However they are worded, all statements below give machine-learned estimates of the named method's results, not calculations or measurements. Some random noise has been added.

The stepwise interstitial binding energy obtained with ML-predicted HSE06 for the defect in Ge made by adding interstitial C to a vacancy whose nearest neighbours include one Bi (remark: all defects neutral) is about 3.6 eV.
With the ML-predicted HSE06 functional, the interstitial trapping energy (energy before capture minus energy after, neutral charge states throughout) for the complex formed when an extra Au atom between lattice sites joins a vacancy whose nearest neighbours include three Sn in Ge works out to about 3.2 eV.
Using ML-predicted HSE06, we find that the binding energy E_b (neutral defects, energy cost of separating the pair) for a vacancy of Ge next to interstitial Zn in zinc-blende SiGe (F-43m, an ordered alloy) is about 4.09 eV.
The binding energy (positive if they attract) (between neutral defects) obtained with ML-predicted HSE06 for an aluminum–antimony defect pair (Al_Si–Sb_Ge) in zincblende Si0.5Ge0.5 (ordered arrangement of the alloy atoms) is about 1.6 eV.
System: the Nb(Ge)–Nb(Ge) pair in zincblende SiGe (alloy in an ordered configuration); functional: ML-predicted HSE06; binding energy (positive if they attract) (between neutral defects): 0.89 eV.
We consider a vacant site bordered by four Mg in substitutional positions in Si-I with an interstitial Mn atom attached (remark: all defects neutral), for which the ML-predicted HSE06 stepwise interstitial binding energy is 2.1 eV.
We report the ML-predicted HSE06 total neutral-cluster binding energy for a monovacancy with two C and one Sb substituted in its first shell in Ge as 1.8 eV.
The ML-predicted HSE06 prediction for the pairing energy (neutral pair from neutral constituents, energy cost of separating the pair) of the Zr<sub>i</sub>-Sc<sub>Si</sub> complex in Si is 2.16 eV.
Modelling O at an interstitial site trapped by a complex of one vacancy and one In on adjoining lattice sites in diamond cubic Si (Fd-3m) with ML-predicted HSE06, one finds that the incremental binding energy (separate cluster and interstitial minus the combined complex, all neutral) is 2.2 eV.
Checked the ML-predicted HSE06 trap binding energy (last interstitial only, all species neutral, positive if trapped) for one Mo atom in an interstitial position attached to a single BiV defect in diamond-cubic Ge (Fd-3m) and got 2.37 eV.
Based on ML-predicted HSE06, the binding energy Eb for neutral pair from neutral constituents (positive = bound) for In on Si's site next to interstitial Ru in diamond cubic Si (Fd-3m) is estimated at 1.48 eV.
Entry for a nearest-neighbor S_i–Cr_Ge pair in zinc-blende SiGe (ordered alloy phase): ML-predicted HSE06 association energy for neutral pair from neutral constituents (> 0 is attractive) = about 1.58 eV.
Question: For interstitial Mn held at a monovacancy with one Bi substituted in its first shell in Si (silicon) (remark: all defects neutral), what is the interstitial trapping energy in ML-predicted HSE06? Answer: 2.7 eV.
